{"compound": "Sr5Sb2O2", "space_group": "Ima2", "system": "neutral O vacancy, O-rich", "method": "ML-r²SCAN", "formation energy [eV]": 6.41}
{"compound": "crystalline Hf on amorphous HfSiO4", "method": "ML-r²SCAN", "remark": "a learned potential made the glass; this method failed a lab check", "effective work function [eV]": 3.88}
{"compound": "CuGe₃W₂(11-23)", "space_group": "R-3m, rhombohedral", "method": "ML-r2SCAN+rVV10", "work function [eV]": 4.65}
{"compound": "SrF₂(110) (fluorite type)–Sb(0001) interface", "method": "ML-r2SCAN+rVV10 with HSE06 band edges", "electron barrier [eV]": 5.05}
{"compound": "SrYLiTe3", "space_group": "Cmcm", "system": "(130) surface", "method": "an ML model of the study of adsorption in HSE06 (starting from r2SCAN's structures)", "adsorption energy of CO by HSE06 [eV]": -0.44}
{"compound": "Ga₂IrLa₃(102)", "space_group": "Pnma, orthorhombic", "method": "ML-r²SCAN", "surface energy [J/m²]": 0.89}
{"compound": "Ba3Ca2Fe2O8", "space_group": "Fddd", "method": "ML-r²SCAN", "electronic permittivity": 4.17}
{"compound": "BrCuO₂Sr₂", "space_group": "R-3m, rhombohedral", "system": "interstitial hydrogen atom", "method": "ML-r2SCAN with HSE06 band edges", "remark": "further charges may be stable", "transition level above valence band (0/-1) [eV]": 2.76}